Values estimated by a neural network for materials that may not exist (not first-principles results).

Nb2Cu4Pd2S9 [P-3m1]; ML-DFT-r2SCAN; ΔHf -0.6 eV per atom
Mn5 O15 Os2 Sr2 W1 [Pna2_1, #33]; ML-r2SCAN+U; mh* 7 m_e
NbSn2 on 3C-SiC(110); ML-r2SCAN with HSE06 band edges (remark: this method failed a lab check); n-type barrier height 0.5 eV
a-Al2O3–SrO–SiO2 (35.1 mol% Al2O3, 48.6 mol% SrO, 16.2 mol% SiO2); ML-DFT-r2SCAN (remark: a learned potential made the glass); per-atom formation energy -3.2 eV per atom
Ca5 Co1 O12 [C2/m, #12]; ML-r2SCAN+U+rVV10 (remark: without LO-TO splitting); maximum zone-center phonon frequency (no LO-TO splitting) 912 cm-1
Al7Zn6Ga3Co3Ir3 [R3m]; ML-DFT-r2SCAN; shear modulus 62 GPa
Gd2TeO6 [C2/c], (42-1) surface; ML-r2SCAN+U; E_vac − E_VBM 6.5 eV
amorphous Fe68Ti21B11; ML-DFT-r2SCAN (remark: a learned potential made the glass); energy of formation ΔEf 0.0 eV per atom
Ca1 O40 Sn16 Zn7 [Fmm2, #42]; ML-r2SCANh; estimated electronic band gap 2.7 eV
elemental ruthenium [P6_3/mmc, #194], Al in dilute solid solution; ML-DFT-r2SCAN; solution enthalpy referenced to the pure solute element -0.6 eV
Pr1 Rb1 Se4 Si1 [P2_1, #4]; ML-DD-r2SCANH with spin-orbit coupling (remark: 4f levels left out); estimated electronic band gap 3.7 eV
monolayer WSe2 on AuIn2(111); ML-r2SCAN+rVV10 with HSE06 band edges (remark: this method failed a lab check); n-type barrier height 0.7 eV
Ca2 S1 Sb2 Sr2 [I4/mmm, #139]; ML-HSEsol; static k value 23
CdSb-type zinc monoarsenide; ML-DFT-r2SCAN; CBM effective mass 0.22 m_e
chromium(III) phosphide [Pnma, #62], (Cr_P + P_Cr) defect complex, charge: 0; ML-DFT-r2SCAN; defect formation energy E_form of a closely spaced antisite pair 4.6 eV
B1 F4 Fr1 [Pnma, #62], fluorine vacancy; ML-DD-RSH-CAM (remark: further charges may be stable); donor level (+1/0) above Ev 9.0 eV
a-Ta2O5–MgO–SiO2 (23.5 mol% Ta2O5, 43.2 mol% MgO, 33.3 mol% SiO2); ML-DFT-r2SCAN (remark: a learned potential made the glass); estimated band gap Eg including band-tail states 3.9 eV
amorphous Si43B43Ga7Zr7 oxide; ML-r2SCAN+rVV10 (remark: a learned potential made the glass); energy of formation ΔEf -2.8 eV per atom
Fm-3m ZrB12(110) on I4/mmm Bi2O2Se(103); ML-r2SCAN+rVV10 with HSE06 band edges (remark: this method failed a lab check); n-type barrier height -0.5 eV
LaZnGa [P-6m2], (10-12) surface; ML-DFT-r2SCAN; WF 3.2 eV
MgTi(PO4)2 [C2/m], Ge on Mg's site; ML-r2SCAN with HSE06 band edges (remark: further charges may be stable); acceptor level (0/−1) above Ev 3.8 eV
La1 Se3 Y1 [P-31m, #162]; ML-DFT-HSE06; estimated electronic band gap 2.4 eV
Ca2NF [I41/amd], N vacancy, in the growth that favours it most; ML-r2SCAN with HSE06 band edges (remark: further charges may be stable); formation energy ΔEf with the Fermi level at the center of the bandgap 0.4 eV
Ba4CoFeN4 [P-1]; ML-DD-RSH-CAM with spin-orbit coupling; estimated electronic band gap 1.2 eV
Bi2 Mn1 O6 Sc1 [P-1, #2]; ML-DFT-r2SCAN; ΔHf -2.1 eV per atom
Mn4 Sb1 [C2/m, #12]; ML-DFT-PBEsol; ΔHf 0.2 eV per atom
I41/amd Sn(110) on F-43m YNiSb(100); ML-r2SCAN+rVV10 (remark: this method failed a lab check); ideal work of separation (W_sep) 1.8 J/m2
Al2 Cu3 O6 Sc1 [P6_3/mcm, #193]; ML-DFT-r2SCAN; shear modulus 69 GPa
As2 Cu1 Gd1 Mg1 [P3m1, #156], arsenic vacancy; ML-DFT-HSE06 (remark: further charges may be stable); acceptor level (0/−1) above Ev 0.8 eV
Ni(111) in contact with Li2O(111); ML-r2SCAN+rVV10 with HSE06 band edges; n-type barrier height 5.0 eV
chalcopyrite lithium gallium diselenide; ML-r2SCAN+rVV10; CBM effective mass 0.27 m_e
C8H8O2S2 [P-1]; ML-r2SCAN+rVV10; mh* 4 m_e